Calculated results with some random noise added

1. AlAs, (V_As + Be_Al) complex: approximate HSE06 hybrid DFT transition level above valence band (0/-1) 1.44 eV
2. alpha-SnO (P4/nmm), Ga on Sn's site next to Na on Sn's site: approximate HSE06 hybrid DFT transition level above valence band (0/-2) 0.36 eV